Estimates, from a fitted model

# ML-estimated shear sound velocity [km/s]; ML-estimated incompressibility [GPa]
MnSi2 (Fddd) is 5.0 155
Al0.32Ga0.68As is 3.0 75
RbSrSb is 1.7 21.4
Rh₄CoSbB₂ is 2.5 215
CaBiNbO is 2.4 93
HfGdSb is 2.0 75
O₀.₉₂S₀.₀₈ is 1.7 7.2
MgSi₂ is 3.8 63
hexagonal TbSiSn (#191) is 2.4 75
Ca2.99Co0.01Fe1.92Al0.08Si3O12 is 4.8 157
TiFeO is 4.0 198
Ba₀.₉₂Ni₄Sb₁.₅Sn₁₀.₅ is 2.2 80
TbSr₀.₉₇Co₀.₀₃Sb is 2.2 45.3
PrBiRh is 1.8 94
cubic Na₀.₇Ag₀.₃F (#225) is 2.4 55
hexagonal MoC (#187) is 5.3 357